Surrogate-model predictions

Calculations on Pt(111)/SrCaGe(100) with ML-r²SCAN+rVV10 (remark: this method failed a lab check: work of separation) yield a work of separation of 2.01 J/m².

Calculations on AgGaS2(101)/MgO2H2(0001) with ML-r²SCAN+rVV10 yield a work of separation of 0.27 J/m².

With ML-r²SCAN+rVV10, we obtain for Ti(10-11)/WC(11-20) a work of separation of 6.39 J/m².

Calculations on Nb5Ge3(211)/TiO(001) with ML-r²SCAN+rVV10 yield a work of separation of 2.89 J/m².